Estimates for ideal, clean interfaces

{"compound": "hexagonal WC(11-20)/orthorhombic Rb2PtS2(011)", "method": "estimated r2SCAN+rVV10", "remark": "this method failed a lab check: work of separation", "work of interfacial separation [J m⁻²]": 0.99}
{"compound": "Ir(111)/N-ended TaN(0001) (tungsten carbide type)", "method": "estimated r2SCAN+rVV10", "remark": "this method has passed no lab check, and failed one on pairs that react", "work of separation (WoS) [J m⁻²]": 2.52}
{"compound": "cubic TbMg(110)/tetragonal Ni3P(100)", "method": "estimated r2SCAN+rVV10", "work of interfacial separation [J m⁻²]": 3.32}
{"compound": "Pm-3m SrMnO3(100) on I4/mmm Sr2ZnN2(001)", "method": "estimated r2SCAN+rVV10", "work of interfacial separation [J m⁻²]": 3.46}
{"compound": "Fm-3m NbN(100) on R-3m Bi4Se3(0001)", "method": "estimated r2SCAN+rVV10", "work of interfacial separation [J m⁻²]": 0.83}
{"compound": "trigonal Ba5Nb4O15(0001)/hexagonal InGaO3(0001)", "method": "estimated r2SCAN+rVV10", "work of interfacial separation [J m⁻²]": 0.63}
{"compound": "cubic NdZn(111)/rhombohedral Cr2O3(0001)", "method": "estimated r2SCAN+rVV10", "remark": "this method failed a lab check: work of separation", "work of interfacial separation [J m⁻²]": 3.4}
{"compound": "tetragonal Ta2B(101)/cubic HoTl(100)", "method": "estimated r2SCAN+rVV10", "work of interfacial separation [J m⁻²]": 3.61}